Estimates for ideal, clean interfaces

We ran ML-r²SCAN+rVV10 on tetragonal ZnSnAs2(100)/tetragonal Bi2OS2(001) and found that its separation work is 0.53 J m-2.
When MAX-phase Ti2GaN(0001)/monoclinic LaNbO4(110) is calculated with ML-r²SCAN+rVV10 (remark: this method failed a lab check: work of separation), the separation work is 1.21 J m-2.
When monoclinic Co2Al9(001)/cubic LaS(100) is calculated with ML-r²SCAN+rVV10, the separation work is 1.55 J m-2.
When cubic Nb3Sn(110)/orthorhombic Sr2SnS4(100) is calculated with ML-r²SCAN+rVV10 (remark: this method failed a lab check: work of separation), the separation work is 2.58 J m-2.
We ran ML-r²SCAN+rVV10 on tetragonal Cs2HgO2(001)/cubic BN(110) and found that its separation work is 0.4 J m-2.
When tetragonal MgF2(110)/monoclinic YNbO4(22-1) is calculated with ML-r²SCAN+rVV10, the separation work is 0.89 J m-2.
When α-W(110)/hexagonal CaP(10-10) is calculated with ML-r²SCAN+rVV10 (remark: this method failed a lab check: work of separation), the separation work is 2.85 J m-2.
We ran ML-r²SCAN+rVV10 on hexagonal ScB2(10-11)/hexagonal Mg(0001) and found that its separation work is 1.95 J m-2.
We ran ML-r²SCAN+rVV10 on bct Pa(110)/rhombohedral Zr3O(0001) and found that its separation work is 3.71 J m-2.
We ran ML-r²SCAN+rVV10 on tetragonal BaTiO3(210)/tetragonal CdSnAs2(110) and found that its separation work is 0.85 J m-2.
We ran ML-r²SCAN+rVV10 on tetragonal MoSi2(001)/α-Ga(100) and found that its separation work is 1.79 J m-2.
We ran ML-r²SCAN+rVV10 on Fm-3m Pt(111) on Pbcn Mo2C(010) and found that its separation work is 4.75 J m-2.
We ran ML-r²SCAN+rVV10 on β-Mo2N(100)/cubic HfRu(110) and found that its separation work is 3.8 J m-2.
When cubic FeNi3(110)/NiAs-type RhTe(10-10) is calculated with ML-r²SCAN+rVV10, the separation work is 2.4 J m-2.
We ran ML-r²SCAN+rVV10 on Nb-terminated aluminium diboride-structured NbB2(0001) with a Re(0001) overlayer (remark: this method has passed no lab check, and failed one on pairs that react) and found that its ideal work of separation (W_sep) is 5.62 J m-2.
We ran ML-r²SCAN+rVV10 on tetragonal Sn(110)/hexagonal LiO(0001) (remark: this method failed a lab check: work of separation) and found that its separation work is 0.71 J m-2.
When tetragonal Ti5Te4(110)/hexagonal Cd(10-11) is calculated with ML-r²SCAN+rVV10, the separation work is 0.81 J m-2.
We ran ML-r²SCAN+rVV10 on hexagonal BaAg5(11-21)/CsCl-type NdZn(100) and found that its separation work is 1.98 J m-2.
We ran ML-r²SCAN+rVV10 on I4/m Nb4N5(100) on P4/nmm LaOBr(001) (remark: this method failed a lab check: work of separation) and found that its separation work is 0.63 J m-2.
We ran ML-r²SCAN+rVV10 on trigonal La2O2Se(0001)/hexagonal PbI2(0001) [4H polytype] and found that its separation work is 0.22 J m-2.
We ran ML-r²SCAN+rVV10 on trigonal TiS2(0001)/cubic SrS(100) and found that its separation work is 0.44 J m-2.
We ran ML-r²SCAN+rVV10 on cubic SrO(100)/rhombohedral Sb2Te2Se(0001) and found that its separation work is 0.39 J m-2.
When fcc Cu(110)/monoclinic As2Te3(100) is calculated with ML-r²SCAN+rVV10 (remark: this method failed a lab check: work of separation), the separation work is 1.13 J m-2.
We ran ML-r²SCAN+rVV10 on pyrite-type PdAs2(100)/tetragonal TmOI(001) (remark: this method failed a lab check: work of separation) and found that its separation work is 0.31 J m-2.
We ran ML-r²SCAN+rVV10 on rhombohedral RbHoS2(10-14)/orthorhombic BaZnOS(010) and found that its separation work is 0.51 J m-2.
When Ibam SiSe2(010) on I4/mmm Ba3In2O6(001) is calculated with ML-r²SCAN+rVV10, the separation work is 0.25 J m-2.
When hexagonal LaGa2(0001)/trigonal Ti2O(01-11) is calculated with ML-r²SCAN+rVV10, the separation work is 2.57 J m-2.
When orthorhombic Nb2B3(010)/cubic CaF2(111) is calculated with ML-r²SCAN+rVV10 (remark: this method failed a lab check: work of separation), the separation work is 0.89 J m-2.
When Pmn21 WTe2(001) on Pbcn Mo2C(101) is calculated with ML-r²SCAN+rVV10, the separation work is 1.7 J m-2.
When TiSi2(010) (Fddd)/orthorhombic CoGe2(110) is calculated with ML-r²SCAN+rVV10, the separation work is 3.18 J m-2.
We ran ML-r²SCAN+rVV10 on R-3 BaSnF6(01-12) on I-42d CdSnAs2(110) and found that its separation work is 0.43 J m-2.
When P-3m1 Ni2In3(0001) on P21/c Ag2SiS3(10-1) is calculated with ML-r²SCAN+rVV10 (remark: this method failed a lab check: work of separation), the separation work is 0.72 J m-2.